Estimates for ideal, clean interfaces

{"formula": "TiAl(110)/Si(111) interface", "xc": "surrogate r²SCAN+rVV10", "remark": "this method failed a lab check: work of separation", "interface separation energy [J/m²]": 2.8}
{"formula": "tetragonal MoO2(101)/Ti6O(0001) interface", "xc": "surrogate r²SCAN+rVV10", "interface separation energy [J/m²]": 5.2}
{"formula": "ScPt(110)/Li3Sb(111) interface", "xc": "surrogate r²SCAN+rVV10", "remark": "this method failed a lab check: work of separation", "interface separation energy [J/m²]": 1}
{"formula": "Fm-3m YP(100) on I4/mmm SrGa4(112)", "xc": "surrogate r²SCAN+rVV10", "interface separation energy [J/m²]": 0.9}